Surrogate-model predictions

1. CdTe in F-43m, Sr migration by the interstitial mechanism, zinc-blende, charge +2: ML-estimated r²SCAN migration barrier 1.02 eV
2. 4H-SiC in P6₃mc, Y-for-C substitution complexed with an interstitial vanadium atom: surrogate HSE06 (remark: shallow levels aren't counted) ε(0/−) − Ev 2.88 eV